Estimates from a network trained on simulations for materials that may not exist.

1. CS2 in P21/c: ML-r²SCAN and r²SCAN+rVV10 total (electronic + ionic) dielectric constant 4.38
2. Ca3V2Bi2PdO13 in R3: ML-DFT-r2SCAN total (electronic + ionic) dielectric constant 23.9